Properties predicted by machine learning for known or invented materials:

NaPO3 in P-1, #2, hydrogen interstitial defect, growth conditions most conducive to defect formation
functional: ML-r2SCAN with HSE06 band edges
remark: further charges may be stable
formation energy with Fermi level at valence band top (charge +1): -2.2 eV